Estimates from a network trained on simulations for materials that may not exist (not calculations)

[ML-r2SCAN+rVV10] Sr3ZrGa8Br6Cl24 in P-3, No. 147: energy of formation = -1.66 eV/atom
[ML-r²SCAN] NbMo8 in I4/mmm: predicted band gap = 0.00 eV
[ML-r2SCAN+rVV10] Fr4OsO4 in Cc, No. 9: hole mass = 22.3 m_e
[ML-r2SCAN+rVV10] AgBr2Cl6 in C2/c, No. 15: hole mass = 4.3 m_e
[ML-HSE06+SOC] interface of In0.1875Ga0.8125As with Hg0.125Zn0.875S0.125Se0.875, strained to GaAs (001) (remark: this method failed a lab check): electron barrier from the first layer into the second = 0.06 eV
[ML-r2SCAN+rVV10] TaS2Br2 homobilayer (remark: this method failed a lab check): work of separation = 0.224 J/m²
[ML-r²SCAN] LiAgGeO2 in P-1, No. 2: bulk modulus = 56 GPa
[ML-r²SCAN] Sc2Mn3Be6Cu in R-3m, No. 166: predicted band gap = 0.00 eV
[ML-r2SCAN with hybrid band edges] amorphous Al0.7Ba0.3O0.82N0.35 on InAs (remark: a learned potential made the glass; this method failed a lab check): electron barrier = 2.82 eV
[ML-r2SCAN+rVV10] amorphous Te-Sb-Ga (19 at.% Sb and 14 at.% Ga, balance Te) (remark: a learned potential made the glass): Young's modulus = 22.0 GPa
[ML-r²SCAN] Ni3Au4 in Pmmm, No. 47, (001) facet: work function = 4.97 eV
[ML-HSE06+SOC] In0.6875Al0.3125As/Al0.4375Ga0.5625As on GaSb(001) (remark: this method failed a lab check): electron barrier from the first layer into the second = 0.24 eV
[ML-GGA-PBEsol] ScTi6O3 in P6_3/mmc, No. 194, (10-12) facet: surface energy = 2.12 J/m2
[ML-HSE] ordered Na1.5Li0.5CeS3 in C2/m, No. 12, vacancy on the Na sublattice (V_Na) (remark: further charges may be stable): transition level above valence band (+1/0) = 0.58 eV
[ML-r2SCAN+rVV10] Ba7Zn8MnSe8S8 in P-1, No. 2: shear modulus = 24.8 GPa
[ML-r2SCAN+D4] SiSe2N6H12F6 in C2/m, No. 12: bulk modulus = 20.0 GPa
[an ML model of a learned potential] amorphous SiLaON (29.2 at.% Si, 7.3 at.% La, 51.4 at.% O and 12.1 at.% N): density = 3.33 g/cm³
[ML-r2SCAN+U] Y2Mn2IrRhO10 in P3_221, No. 154, temp. 300 K: isotopically pure lattice thermal conductivity = 3.4 W/(m K)
[ML-r²SCAN] AlO(NO3) in C2, No. 5, (010) facet: ionization energy = 8.17 eV
[ML-r²SCAN] K2ZrTc2MoN6 in Cmce, Tc and K on each other's sites, charge: 0: energy to exchange two nearby atoms = 5.60 eV
[ML-r2SCAN+rVV10 with HSE06 band edges] ordered SrCdTe1.5Se3.5 in Cmc2_1, No. 36, Te antisite on the Cd site (Te_Cd), growth conditions giving the lowest defect formation energy (remark: further charges may be stable): formation energy with Fermi level in mid gap = 0.65 eV
[ML-r²SCAN] Na2PdC2 in P-3m1, No. 164: electronic permittivity = 6.42
[ML-r²SCAN] W5Si3/diamond (110) contact: interface energy = 3.92 J/m²
[ML-r2SCAN+rVV10] I2S3 in Pmmn, No. 59, (001) facet: ionization energy = 5.69 eV
[ML-r2SCAN+rVV10] fcc Ag (111) on top of monoclinic Nb2O5 (100) (remark: this method failed a lab check): work of separation = 0.68 J/m²
[ML-r2SCAN+rVV10] amorphous Ga62Ni38 at 2.450 g/cm³ (remark: a learned potential made the glass): formation energy = -0.08 eV/atom
[ML-r²SCAN] NaSm4Cu3Bi8 in P2_12_12_1, No. 19: phonon-limited resistivity at 300 K = 43.0 μΩ cm
[ML-r2SCAN and r2SCAN+rVV10] Cu2CdSiS4 in I-42m, No. 121: static permittivity = 9.3
[ML-r2SCAN+rVV10 with HSE06 band edges] I41/amd TaBO4(100) on Fm-3m CsH(100): valence offset (film less substrate) = -4.01 eV
[ML-r²SCAN] Ba3YMn3Ag5S10 in P-1: energy of formation = -1.31 eV/atom
[ML-r²SCAN] TaTi3N4 in P63/mmc, (10-11) surface: surface energy = 2.24 J/m2
[ML-r2SCAN with HSE06 band edges] RhO2/AlGaAs2 (001) contact (remark: this method failed a lab check): electron barrier = 1.51 eV